Neither calculated nor measured, every value below is a machine-learned model's estimate of what the named method would find. Some random noise has been added.

Applied to one Al atom in an interstitial position at the junction of platinum (fcc) and silicon (001) (remark: an idealized interface), surrogate r²SCAN gives the minimum segregation energy (interface minus semiconductor interior, at the most favourable site) as about -4.0 eV.
In surrogate r²SCAN, the interfacial dopant segregation energy associated with an interstitial Ti atom at the boundary between silicon (111) and a film of lutetium (remark: an idealized interface) is -2.4 eV.
System: B at an interstitial site at the buried interface of trimolybdenum silicide-covered SiGe (110) (remark: an idealized interface); functional: surrogate r²SCAN; dopant segregation energy: -2.3 eV.
The table lists the surrogate r²SCAN dopant segregation energy (positive if the dopant prefers the semiconductor interior to every interface site) for an extra Ag atom between lattice sites at the buried interface of Sc2Pt-covered silicon (111) (remark: an idealized interface) as -0.68 eV.
Within the surrogate r²SCAN approximation, the best-site segregation energy (interface minus semiconductor interior) for the Zn_i defect placed at the hafnium nitride-on-SiGe (110) interface (remark: an idealized interface) takes the value about -2.2 eV.
Our surrogate r²SCAN estimate of the minimum segregation energy (interface minus semiconductor interior, at the most favourable site) for the molybdenum mononitride (rock salt)/silicon (001) heterointerface hosting N at a site normally held by Si (remark: an idealized interface) is about -2.6 eV.
Next is a single Ta interstitial at the boundary between silicon (001) and a film of a-ScTaO4 (remark: an idealized interface; a learned potential made the glass), where surrogate r²SCAN puts the segregation energy (energy change on moving the dopant from inside the semiconductor to its most stable interface site) at -1.2 eV.
Method: surrogate r²SCAN; property: best-site segregation energy (interface minus semiconductor interior); structure: the Pd_i defect at the interface that SiGe (110) forms with hafnium monosilicide (remark: an idealized interface); value: about -1.9 eV.
For reference, the surrogate r²SCAN solute segregation energy (energy with the dopant at its preferred interface site less that with it in the semiconductor) for the strontium (fcc)/germanium (001) heterointerface hosting one Sn atom in place of a host Ge atom (remark: an idealized interface) is -1.2 eV.
Here the segregation energy (dopant energy at the best interface site minus that inside the semiconductor) for an extra B atom between lattice sites in the interfacial region of scandium monogermanide/germanium (111) (remark: an idealized interface) is given by surrogate r²SCAN as -2.9 eV.
The segregation energy (dopant energy at the best interface site minus that inside the semiconductor) that surrogate r²SCAN assigns to silver on silicon (110) with a single Pd interstitial at the interface (remark: an idealized interface) is about -1.44 eV.
The dopant segregation energy (positive if the dopant prefers the semiconductor interior to every interface site) for Te occupying one Si site at the interface of silicon (001) with an overlayer of tantalum (remark: an idealized interface), according to surrogate r²SCAN, is -1.7 eV.
For the interfacial segregation energy of an extra Cl atom between lattice sites at the interface of Lu3Si5 on germanium (001) (remark: an idealized interface), surrogate r²SCAN yields -4.2 eV.
Applied to substitutional Zn on the Si site at the boundary between silicon (111) and a film of Lu3Si5 (remark: an idealized interface), surrogate r²SCAN gives the dopant segregation energy (best interface site relative to the semiconductor interior, negative if the interface is preferred) as -1.4 eV.
Q: What is the surrogate r²SCAN bulk-to-interface segregation energy for Mg substituting for Si placed at the TaRu-on-silicon (111) interface (remark: an idealized interface)? A: -3.17 eV.
Surrogate r²SCAN | H at an interstitial site at the buried interface of antimony-covered germanium (001) (remark: an idealized interface) | interface segregation energy | -1.0 eV
Evaluating the minimum segregation energy (interface minus semiconductor interior, at the most favourable site) for a single Nb interstitial at the interface of silicon (001) with an overlayer of a-SnO2 (remark: an idealized interface; a learned potential made the glass) with surrogate r²SCAN gives -1.4 eV.
